- Zn$_{4}$SeTe$_{3}$ (space group C2, No. 5), at T = 300 K: ML-r2SCAN meta-GGA isotopically pure lattice thermal conductivity 10.9 W/(m K)
- Sr2Mg3S5 (space group P3): ML-r²SCAN+rVV10 mean lattice thermal conductivity with one isotope of each element at 300 K by the Boltzmann equation in r2SCAN 2.10 W/(m K)
- trigonal Cu2TiAlO4 (space group P-3m1): ML-r2SCAN meta-GGA mean lattice thermal conductivity with one isotope of each element at 300 K by the Boltzmann equation in r2SCAN 26.8 W/(m K)
- rhombohedral Cs3RbK4Br8 (space group R-3m): ML-r²SCAN+rVV10 mean lattice thermal conductivity with one isotope of each element at 300 K by the Boltzmann equation in r2SCAN 0.68 W/(m K)
- Ni$_{3}$OF$_{5}$ (space group Amm2, No. 38), at T = 300 K: ML-r²SCAN+U isotopically pure lattice thermal conductivity 7.9 W/(m K)
- Sr$_{3}$ScTlO$_{6}$ (space group R-3c, No. 167), at T = 300 K: ML-r2SCAN meta-GGA isotopically pure lattice thermal conductivity 3.7 W/(m K)
- CaWO$_{4}$ (space group I4$_{1}$/a, No. 88), at T = 300 K: ML-r2SCAN meta-GGA isotopically pure lattice thermal conductivity 2.97 W/(m K)
- InS$_{2}$ (space group Pa-3, No. 205): ML-r2SCAN meta-GGA mean lattice thermal conductivity with one isotope of each element at 300 K by the Boltzmann equation in r2SCAN 2.92 W/(m K)
- PdCrSnO$_{6}$ (space group P4$_{2}$nm, No. 102), at T = 300 K: ML-r2SCAN meta-GGA isotopically pure lattice thermal conductivity 18.1 W/(m K)
- SrTaVO$_{6}$ (space group P2$_{1}$/c, No. 14), at T = 300 K: ML-r2SCAN meta-GGA isotopically pure lattice thermal conductivity 1.99 W/(m K)
- RbBa$_{2}$Ca$_{3}$ReN$_{6}$ (space group P2$_{1}$, No. 4), temperature: 300: ML-r2SCAN meta-GGA mean lattice thermal conductivity with one isotope of each element at 300 K by the Boltzmann equation in r2SCAN 1.46 W/(m K)
- Sr$_{2}$CoNbO$_{6}$ (space group Fm-3m, No. 225): ML-r2SCAN meta-GGA mean lattice thermal conductivity with one isotope of each element at 300 K by the Boltzmann equation in r2SCAN 9.0 W/(m K)
- C$_{7}$H$_{7}$NO$_{3}$ (space group P-1, No. 2): ML-r²SCAN+rVV10 mean lattice thermal conductivity with one isotope of each element at 300 K by the Boltzmann equation in r2SCAN 1.86 W/(m K)
- Mg$_{2}$Ni$_{2}$Ta$_{2}$O$_{9}$ (space group P-3c1, No. 165), at T = 300 K: ML-r²SCAN+U isotopically pure lattice thermal conductivity 7.9 W/(m K)
- KNaSnSi$_{3}$As$_{6}$ (space group C2/c, No. 15), temperature: 300: ML-r2SCAN meta-GGA mean lattice thermal conductivity with one isotope of each element at 300 K by the Boltzmann equation in r2SCAN 0.66 W/(m K)
- RaP$_{2}$ (space group Pc, No. 7): ML-r²SCAN+rVV10 mean lattice thermal conductivity with one isotope of each element at 300 K by the Boltzmann equation in r2SCAN 0.74 W/(m K)
- K9In4As7 (space group P-1), temperature: 300: ML-r²SCAN+rVV10 mean lattice thermal conductivity with one isotope of each element at 300 K by the Boltzmann equation in r2SCAN 0.48 W/(m K)
- Cs4Mg3ZnAs4 (space group P-42m), temperature: 300: ML-r2SCAN meta-GGA mean lattice thermal conductivity with one isotope of each element at 300 K by the Boltzmann equation in r2SCAN 1.47 W/(m K)
- Ge$_{2}$SeS$_{2}$ (space group P2$_{1}$/c, No. 14): ML-r2SCAN meta-GGA mean lattice thermal conductivity with one isotope of each element at 300 K by the Boltzmann equation in r2SCAN 1.51 W/(m K)
- ThCuFeGaS$_{4}$ (space group I-4, No. 82), temperature: 300: ML-r²SCAN+rVV10 mean lattice thermal conductivity with one isotope of each element at 300 K by the Boltzmann equation in r2SCAN 1.78 W/(m K)
- Zn$_{5}$Te$_{4}$Se (space group P3m1, No. 156), at T = 300 K: ML-r²SCAN+rVV10 isotopically pure lattice thermal conductivity 9.5 W/(m K)
- SnGeF6 (space group R-3): ML-r2SCAN meta-GGA mean lattice thermal conductivity with one isotope of each element at 300 K by the Boltzmann equation in r2SCAN 1.20 W/(m K)
- Be$_{2}$Ge$_{2}$AsP$_{3}$ (space group C2, No. 5), at T = 300 K: ML-r2SCAN meta-GGA isotopically pure lattice thermal conductivity 57 W/(m K)
- CuBiTeSe (space group Pnma, No. 62), temperature: 300: ML-r²SCAN+rVV10 mean lattice thermal conductivity with one isotope of each element at 300 K by the Boltzmann equation in r2SCAN 1.38 W/(m K)